Surrogate-model predictions for materials that may not exist (not calculations)

ML-HSE06 run on W₂HoLiO₈ (C2/c), (100) surface, from the bulk band edges (remark: 4f levels left out) finished: ionization potential = 8.16 eV